# ML estimates for possibly hypothetical materials

Calculations on NaGaBi<sub>2</sub>Sb<sub>4</sub>O<sub>3</sub> [P2<sub>1</sub>3] with ML-r2SCAN and r2SCAN+rVV10 yield a static relative permittivity of 26.3.
Calculations on Sr3BCPCl2 [Pnma] with ML-r²SCAN yield a static relative permittivity of 10.0.
Calculations on LiWO<sub>3</sub> [C2/m] with ML-r2SCAN+U+rVV10 and HSE06 yield a static relative permittivity of 16.1.
With ML-r²SCAN, we obtain for KNd<sub>2</sub>VO<sub>6</sub> [C2/m] a static relative permittivity of 12.5.
With ML-r2SCAN and HSE06, we obtain for ThV<sub>2</sub>O<sub>6</sub>(SeO<sub>3</sub>) [Pbcm] a static relative permittivity of 15.4.
With ML-r2SCAN+U and HSE06, we obtain for Y<sub>2</sub>Nb<sub>3</sub>NiO<sub>9</sub> [Pnma] a static relative permittivity of 20.7.
With ML-r²SCAN, we obtain for Rb2HgH4 [P21/m] a static relative permittivity of 7.0.
With ML-r²SCAN, we obtain for LiOSiN [R3m] a static relative permittivity of 7.4.
With ML-r²SCAN, we obtain for Pu<sub>4</sub>Ni<sub>2</sub>SnAs<sub>2</sub>O<sub>23</sub> [P-1] a static relative permittivity of 10.9.
With ML-r²SCAN, we obtain for GdAgP<sub>4</sub>O<sub>12</sub> [P2<sub>1</sub>/c] a static relative permittivity of 7.1.
Calculations on Sm2MnGeO6 [P21/c] with ML-r2SCAN+U and HSE06 yield a static relative permittivity of 18.2.
Calculations on titanium disulfide [P-3m1] with ML-r2SCAN and PBEsol+U yield a static relative permittivity of 122.
With ML-r2SCAN0, we obtain for La<sub>4</sub>NbBiO<sub>10</sub> [Cm] a static relative permittivity of 22.3.
With ML-r2SCAN and HSE06, we obtain for disodium cyanamide [P3] a static relative permittivity of 5.58.
Calculations on Ca<sub>3</sub>MgO<sub>4</sub> [Pm-3m] with ML-r²SCAN yield a static relative permittivity of 27.7.
Calculations on KMg<sub>2</sub>PbIO<sub>8</sub> [I-42m] with ML-r²SCAN yield a static relative permittivity of 11.9.